Estimated by a model fitted to DFT

At the estimated r²SCAN+rVV10 level, CoAl(110) on MgO(110) (rock salt structure) (remark: this method failed a lab check: a work of adhesion's change between two substrates) shows a work of separation (WoS) of 2.08 J m-2.
According to estimated r²SCAN+rVV10, PdHg(101) grown on PtIn$_2$(111) has a work of interfacial separation of 1.68 J m-2.
At the estimated r²SCAN+rVV10 level, NiSb(0001) grown on Ho$_2$O$_2$Se(0001) (remark: this method failed a lab check: work of separation) shows a work of interfacial separation of 2.2 J m-2.
At the estimated r²SCAN+rVV10 level, SrPd$_5$(0001) grown on NbIr(110) shows a work of interfacial separation of 4.99 J m-2.